ML-DFT-r2SCAN predicts that Y8PdRh2 (No. 12) has a resistivity times mean free path of 25.7 ×10⁻¹⁶ Ω m².
ML-r2SCAN+rVV10 predicts that CdBiCu (P3m1) has a resistivity times mean free path of 13.1 ×10⁻¹⁶ Ω m².
ML-DFT-r2SCAN gives La3Pb2Si2N3 (No. 193) a resistivity times mean free path of 35.1 ×10⁻¹⁶ Ω m².
ML-DFT-r2SCAN predicts that MnSi2 (No. 70) has a resistivity times mean free path of 43.9 ×10⁻¹⁶ Ω m².
ML-DFT-r2SCAN gives SrGa2 (No. 74) a resistivity times mean free path of 42.3 ×10⁻¹⁶ Ω m².
ML-DFT-r2SCAN predicts that Ag5Fe6Ge (No. 71) has a resistivity times mean free path of 13.6 ×10⁻¹⁶ Ω m².
ML-DFT-r2SCAN gives Gd3InN (No. 221) a resistivity times mean free path of 33.0 ×10⁻¹⁶ Ω m².
ML-r2SCAN+U gives KRu8CO10 (Immm) a resistivity times mean free path of 35.5 ×10⁻¹⁶ Ω m².
ML-DFT-r2SCAN gives Hf2AlCu8Sn (F-43m) a resistivity times mean free path of 17.6 ×10⁻¹⁶ Ω m².
ML-DFT-r2SCAN gives Y6Mg8Zn10In3Bi3 (No. 63) a resistivity times mean free path of 35.7 ×10⁻¹⁶ Ω m².
ML-DFT-r2SCAN gives Sr6MgZn5 (No. 71) a resistivity times mean free path of 17.1 ×10⁻¹⁶ Ω m².
ML-DFT-r2SCAN gives Ca9Al2In4Pd5 (No. 63) a resistivity times mean free path of 32.7 ×10⁻¹⁶ Ω m².
ML-DFT-r2SCAN predicts that Ba4Ni8AsPN6 (No. 119) has a resistivity times mean free path of 23.0 ×10⁻¹⁶ Ω m².
ML-DFT-r2SCAN predicts that ordered Hf0.25Zr0.75Ag2 (No. 11) has a resistivity times mean free path of 23.5 ×10⁻¹⁶ Ω m².
ML-DFT-r2SCAN predicts that Ba2Au7In12 (P-3) has a resistivity times mean free path of 20.2 ×10⁻¹⁶ Ω m².
ML-DFT-r2SCAN gives YPd2Ga2 (No. 139) a resistivity times mean free path of 10.2 ×10⁻¹⁶ Ω m².